Ba2Ac2CdMgF14 (space group C2/c, no. 15)
functional: ML-DFT-HSE06
predicted band gap: 7.59 eV

GaClF4 (space group P21/c, no. 14)
functional: ML-GW (G0W0 from r²SCAN)
predicted band gap: 7.37 eV

BiNbOF6 (space group Aem2)
functional: ML-DD-RSH-CAM with spin-orbit coupling
predicted band gap: 7.22 eV

Ti3NiSn2O6 (space group P-6m2, no. 187)
functional: ML-DFT-HSE06
predicted band gap: 0.00 eV

Ba2Ni3PdB4 (space group P-4m2)
functional: ML-DFT-HSE06
predicted band gap: 0.00 eV

Pb7MgZr8O24 (space group Pm-3m, no. 221)
functional: ML-DFT-HSE06
predicted band gap: 3.48 eV

InZr3N2 (space group P63/mmc, no. 194)
functional: ML-DFT-HSE06
predicted band gap: 0.00 eV

Se11H12F2O4 (space group P21, no. 4)
functional: ML-DFT-HSE06
predicted band gap: 2.65 eV